Machine-learning estimates, not calculations

## orthorhombic Sr₃Sn₂O₇(100) grown on tetragonal RbN₃(112)
surrogate r²SCAN+rVV10 results
work of separation per unit area: 0.48 J/m2

## P4/mmm Ba2Nb5O9(001) on R-3m Ba2NF(10-14)
surrogate r²SCAN+rVV10 results
remark: this method failed a lab check: work of separation
work of separation per unit area: 2.4 J/m2

## orthorhombic Ru₅Si₃(010) grown on tetragonal BaTiO₃(100)
surrogate r²SCAN+rVV10 results
remark: this method failed a lab check: work of separation
work of separation per unit area: 1.98 J/m2

## P63/mmc Os(10-10) on Pm-3m LaCd(110)
surrogate r²SCAN+rVV10 results
work of separation per unit area: 3.63 J/m2